# Machine-learning estimates for real and hypothetical materials (not calculations)

At the ML-r2SCAN meta-GGA level, Y$_{3}$CuO$_{6}$ (20$\bar{1}$) in P2$_{1}$/m shows a surface energy of 1.00 J/m².